compound & theory & remark & electron Schottky barrier [eV] \\
\hline
PdTe2 contact to 1L ZrSe2 & ML-r2SCAN+rVV10 with HSE06 band edges & this method failed a lab check & 0.3 \\
VTe2 contact to 1L GaS & ML-r2SCAN+rVV10 with HSE06 band edges & this method failed a lab check & 1.2 \\